Machine-learning estimates, not calculations

## niobium phosphide (001)/NdCd(110) interface
estimated r2SCAN+rVV10 results
work of separation W_sep: 3 J/m2

## nickel(100)/NbIr(101) interface
estimated r2SCAN+rVV10 results
work of separation W_sep: 5 J/m2

## Pt₃Si(111̄)/Zr₂InN(0001) interface
estimated r2SCAN+rVV10 results
work of separation W_sep: 5.3 J/m2

## P-3m1 Ta2C(10-10) on Fd-3m LuRh2(110)
estimated r2SCAN+rVV10 results
work of separation W_sep: 5.2 J/m2

## Zr₂InN(0001)/silver phosphate (110) interface
estimated r2SCAN+rVV10 results
remark: this method failed a lab check: work of separation
work of separation W_sep: 3.4 J/m2

## P63/mmc Pt2B(0001) on Amm2 BaTiO3(010)
estimated r2SCAN+rVV10 results
remark: this method failed a lab check: work of separation
work of separation W_sep: 1.3 J/m2

## MnIr(110)/yttrium sesquicarbide (100) interface
estimated r2SCAN+rVV10 results
work of separation W_sep: 2.9 J/m2

## cobalt monogermanide (001)/HfRu(100) interface
estimated r2SCAN+rVV10 results
work of separation W_sep: 4.8 J/m2

## Mg(0001) on Sr-ended SrSnO3(010) (orthorhombic perovskite structure)
estimated r2SCAN+rVV10 results
remark: this method failed a lab check: a work of adhesion's change between two substrates
work of separation W_sep: 0.8 J/m2

## interface between titanium(0001) and rock salt-type titanium carbide (110)
estimated r2SCAN+rVV10 results
remark: this method has passed no lab check, and failed one on pairs that react
work of separation W_sep: 5.7 J/m2

## Fm-3m VH2(110) on R-3m PtCoO2(01-12)
estimated r2SCAN+rVV10 results
work of separation W_sep: 3.1 J/m2

## interface between indium(101) and niobium monoxide-type niobium monoxide (110)
estimated r2SCAN+rVV10 results
remark: this method has passed no lab check, and failed one on pairs that react
work of separation W_sep: 2.2 J/m2

## titanium digermanide (111)/magnesium(0001) interface
estimated r2SCAN+rVV10 results
work of separation W_sep: 1.5 J/m2

## fcc cobalt(110)/trigonal germanium dioxide (101̄0) interface
estimated r2SCAN+rVV10 results
remark: this method failed a lab check: work of separation
work of separation W_sep: 2.5 J/m2

## I-42m Cu2CdSnTe4(001) on Pm-3m Na3OCl(100)
estimated r2SCAN+rVV10 results
work of separation W_sep: 0.8 J/m2

## antimony(0001)/Nb₃Pt(111) interface
estimated r2SCAN+rVV10 results
work of separation W_sep: 2.7 J/m2

## Pt₂Si₃(0001)/trinickel silicide (110) interface
estimated r2SCAN+rVV10 results
work of separation W_sep: 4.3 J/m2

## Fm-3m KF(100) on P4/nmm BiOF(001)
estimated r2SCAN+rVV10 results
work of separation W_sep: 0.5 J/m2

## Pnma Pd3B(001) on R-3c LaAlO3(11-20)
estimated r2SCAN+rVV10 results
remark: this method failed a lab check: work of separation
work of separation W_sep: 1.9 J/m2

## F-43m AlSb(100) on I-4 ZnGa2Te4(100)
estimated r2SCAN+rVV10 results
work of separation W_sep: 1 J/m2